Q: What does ML-r2SCAN+U give for Ag4ZnF8 [C2/m]?
A: The elastic constant (C33) is 54 GPa.

Task: estimate the ML-DFT-r2SCAN result for Ba2Au3InGa4 [P-4m2].
Answer: resistivity times mean free path along best axis 12.8 ×10⁻¹⁶ Ω m²

Q: What does ML-DFT-r2SCAN give for Ca2InReO6 [P2_1/c] (temp. 300 K)?
A: The frequency below which heat is carried (50%) is 64.0 cm-1.

Task: estimate the ML-HSE06+D3 result for CsAl3Sb2Se2 [I-4m2].
Answer: net magnetic moment 0.000 μB/atom

Task: estimate the ML-r2SCAN+rVV10 result for GdAlTe3 [R3m].
Answer: distance to the next conduction band of its spin 0.17 eV

Q: What does ML-DFT-r2SCAN give for Nb3V2Te4 [P2/m]?
A: The interband ε2 (1.5 eV) is 16.9.

Q: What does ML-DFT-r2SCAN give for MgTcRuB2 [Pmc2_1]?
A: The highest plasma frequency is 4.32 eV.

Task: estimate the ML-DFT-r2SCAN result for K2US4 [I4/mmm].
Answer: vibrational free energy (298 K) -39 meV/atom

Task: estimate the ML-r2SCAN shifted to the HSE06 gap result for Na3Al(PO4)2 [Cc].
Answer: onset of direct absorption at 1 per μm 7.67 eV

Q: What does ML-DFT-r2SCAN give for CaAlO(BO3) [Ccc2]?
A: The elastic constant (C12) is 56 GPa.

Q: What does ML-DFT-HSE06 give for KCaAsO4 [P2_1/m]?
A: The estimated band gap with spin-orbit coupling is 5.90 eV.

Task: estimate the ML-DFT-r2SCAN result for DyCr2In2 [I4/mmm].
Answer: wavelength (dip in reflectance) 495 nm

Task: estimate the ML-DFT-r2SCAN result for Y2MgPt [P4/mmm].
Answer: permittivity at 633 nm (ε2) 14.1

Task: estimate the ML-r2SCAN+U+rVV10 result for CsCrVCl6 [P312].
Answer: electron mass (in the ab plane) 8.3 m_e

Task: estimate the ML-r2SCAN+rVV10 result for Ba2OClF [P3m1].
Answer: electron mass (in the ab plane) 0.56 m_e

Q: What does ML-DFT-r2SCAN give for Y2Rh9Al16 [Immm]?
A: The interband ε2 (2 eV) is 14.3.